# Estimates from a network trained on simulations for known or invented materials (not calculations)

When the YNi/amorphous SiO$_2$ interface is calculated with ML-r2SCAN (remark: a learned potential made the glass; this method failed a lab check), the effective workfunction Φ$_{eff}$ is 3.2 eV.